Surrogate-model predictions

Calculations on Pnma IrSi(010) on P63/mmc La(0001) with surrogate r2SCAN+rVV10 yield a work of separation of 3.62 J/m².